Machine-learning estimates for materials that may not exist

crystal  method  remark  result
NaBiO3(0001) (R-3) with a NaInSe2(10-14) (R-3m) overlayer  ML-r2SCAN+rVV10 with HSE06 band edges  -  VBO (NaInSe2 relative to NaBiO3) 2.2 eV
GaP(100) (F-43m) with a RbAlF4(001) (P4/mbm) overlayer  ML-r2SCAN+rVV10 with HSE06 band edges  -  VBO (RbAlF4 relative to GaP) -3.0 eV
I23 Bi12GeO20(110) on Cc Cu2PdS3(010)  ML-r2SCAN+rVV10 with HSE06 band edges  -  VBO (Bi12GeO20 relative to Cu2PdS3) -1.1 eV
MgRh2O4(110) (Fd-3m) with a BaTiO3(110) (P4mm) overlayer  ML-r2SCAN+rVV10 with HSE06 band edges  -  VBO (BaTiO3 relative to MgRh2O4) -1.4 eV
BaAgP(0001) (P6_3/mmc) with an AlP(100) (F-43m) overlayer  ML-r2SCAN+rVV10 with HSE06 band edges  -  VBO (AlP relative to BaAgP) -1.8 eV
Ba2ZnSb2(010) (Ibam) with a CdS(11-20) (P6_3mc) overlayer  ML-r2SCAN+rVV10 with HSE06 band edges  -  VBO (CdS relative to Ba2ZnSb2) -1.8 eV
R-3m RbNdO2(10-14) on P63mc ZnO(10-10)  ML-r2SCAN+rVV10 with HSE06 band edges  4f levels left out  VBO (RbNdO2 relative to ZnO) 0.0 eV
P42/mnm MgSb2O6(001) on Pnnm PtO2(100)  ML-r2SCAN+rVV10 with HSE06 band edges  -  VBO (MgSb2O6 relative to PtO2) -1.1 eV